{"compound": "RhAu2Zr8", "space_group": "Imm2", "method": "ML-r²SCAN", "predicted VBM–CBM gap [eV]": 0.0}
{"compound": "Cr", "space_group": "Im-3m", "system": "dilute La solute", "method": "ML-r²SCAN", "enthalpy of solution from the pure element [eV]": 4.8}